Predictions of a model fitted to DFT for materials that may not exist (not first-principles results):

With ML-DFT (r2SCAN), we obtain for a dilute Zn impurity in face-centered tetragonal In a heat of solution from its element of 0.41 eV.